# Learned estimates of DFT results

B2MgO9Sr3 (space group C2) | ML-r2SCAN+U | first-moment Debye temperature 831 K
NaS6SbSe (space group P-31c) | ML-r2SCAN | hole effective mass along the c axis 5.8 m₀
Ta(110)/α-silicon nitride-structured Si3N4(10−10) | ML-r2SCAN+rVV10 (remark: this method failed a lab check) | Young contact angle θY 76 deg
Cd3Na3O2Zr6 (space group Fd-3m) | ML-r2SCAN+rVV10 | net magnetization 0.001 Bohr magnetons per atom
Mg24MnNi7O32 (space group Pm-3m) | ML-r2SCAN | mean sound velocity vm 5.94 km s⁻¹
La6Mg3O18PdSn2 (space group Cc) | ML-r2SCAN+rVV10 and r2SCAN | electron-polaron binding energy Eb 260 meV
AlMg2Si4 (space group Cmcm) | ML-r2SCAN | Poisson ratio 0.301
Ba2MnMoO6 (space group P1) | ML-HSE06 | refractive index n 2.26
AlHfTa4 (space group P2/m) | ML-r2SCAN+rVV10 | E_ZPE 27.9 meV atom⁻¹
S2Sr3Te (space group P-3m1) | ML-r2SCAN+rVV10 | elastic tensor component C12 25 GPa
ordered MgSe0.5S0.5 (space group Pnma) | ML-r2SCAN | phonon contribution to the Helmholtz free energy (T = 50 K) 38.8 meV atom⁻¹
LiN2O6Rb (space group P-4m2), at 300 kelvin | ML-r2SCAN | κph with boundary scattering for 100 nm grains 0.79 W/(m·K)
ordered Zn0.25Cd0.75Te (space group P3m1) | ML-r2SCAN | modulus of elasticity in tension 41.2 GPa
Ca9Fe2Mg3Ru5Sr6 (space group Cm) | ML-r2SCAN | imaginary part of the interband dielectric function at 5 eV 2.38
Cr6Hf3Si2 (space group Im-3m) | ML-r2SCAN | product of resistivity and mean free path 26.2 ×10⁻¹⁶ Ω m²
Pu2C3-type diyttrium tricarbide | ML-r2SCAN | density 4.99 g cm⁻³